Estimates, from a fitted model

ML-estimated Debye temperature [K]
SbIr, 260
ytterbium vanadium germanide YbV$_{6}$Ge$_{6}$, 490
Ni$_{2}$GeC, 430
CuC2Te3.8S0.2, 140
rubidium tin nitride Rb$_{2}$SnN$_{2}$, 230
Sb$_{2}$W, 280
molybdenum oxide Mo$_{2}$O, 400
Tm-Au-Cu compound TmAuCu$_{4}$ (F$\bar{4}$3m), 270